ML estimates for real and hypothetical materials (not first-principles results)

At the ML-r²SCAN+U level, Ba2V2Ni7Se2Cl2O15 (No. 14) shows a magnetic moment of 0.002 μB per atom.